# Learned estimates of DFT results for possibly hypothetical materials (not first-principles results)

cubic BaF2(110) on a monoclinic Bi2In4S9(001) substrate was studied in ML-r2SCAN+rVV10 (remark: this method failed a lab check), where its work of separation W_sep equals 0.55 J/m². P-6m2 MoC(11-20) on Cmc21 Zn2PN3(100) was studied in ML-r2SCAN+rVV10 (remark: this method failed a lab check), where its work of separation W_sep equals 2.27 J/m².